Estimates for ideal, clean interfaces

* BaSrTi2O6(110) (I4mm) [perovskite (100)] deposited on LaCuOS(102) (P4/nmm): ML-predicted r2SCAN+rVV10 work of separation W_sep 1.49 J/m^2